| Crystal | Symmetry | Case | Functional | Remark | Transition level above valence band (+1/0) [eV] |
|---|---|---|---|---|---|
| α-lithium nitridoborate | - | interstitial N | ML-r²SCAN with HSE06 band edges | further charges may be stable | 0.76 |
| lutetium niobate | C2/c, #15 | Ce-on-Lu substitution | ML-HSE06 hybrid DFT | further charges may be stable | 2.89 |
| Ba₄Ta₂O₉ | P6₃/m, #176 | N-on-O substitution | ML-HSE06 hybrid DFT | further charges may be stable | 1.73 |
| Mg₂GeSe₄ | Pnma, #62 | Al-on-Mg substitution | ML-r²SCAN with HSE06 band edges | further charges may be stable | 2.07 |
| LiMn₃H₂O₇ | P1, #1 | C-on-O substitution | ML-r²SCAN with HSE06 band edges | further charges may be stable | 1.46 |
| MgHg₃Se₄ | P4̄3m, #215 | La-on-Hg substitution | ML-r²SCAN+rVV10 with HSE06 band edges | further charges may be stable | 0.75 |
| TiSiSb₂S₈ | Cc, #9 | F-on-S substitution | ML-r²SCAN with HSE06 band edges | further charges may be stable | 1.36 |
| Ba3(BO3)P | P63/mmc | P vacancy | ML-r²SCAN with HSE06 band edges | further charges may be stable | 2.17 |
| Ba₂SrO₃ | Immm, #71 | Li-on-Sr substitution | ML-DD-RSH-CAM | further charges may be stable | 1.16 |
| CaLaCuSeS₂ | Cmcm, #63 | Br-on-S substitution | ML-r²SCAN+rVV10 with HSE06 band edges | further charges may be stable | 2.13 |
| Ba5Sb2OSe | P4/mmm | O vacancy | ML-r²SCAN with HSE06 band edges | further charges may be stable | 1.19 |
| In₄AsP₃ | Amm2, #38 | O-on-P substitution | ML-HSE06 hybrid DFT | further charges may be stable | 1.01 |